The point defect N_Te in Al2SiTe (space group #122) was studied in ML-r²SCAN+rVV10 with HSE06 band edges (remark: further charges may be stable), where its trap level Et − Ev (0/-1) equals 0.01 eV.